Machine-learning estimates, not calculations

bixbyite diindium trioxide (No. 206), Si substitutional on In next to an interstitial H atom | surrogate HSE06 | pairing energy (energy released on pairing) for (Si_{In}-Hᵢ)²⁺ formed from Si_{In}⁺ + Hᵢ⁺: 0.3 eV